Output of a DFT surrogate for materials that may not exist (not simulated directly):

ML-r2SCAN predicts that Al4AuNa3Si8O24 (space group P2, no. 3) has an electron effective mass of 0.61 electron masses.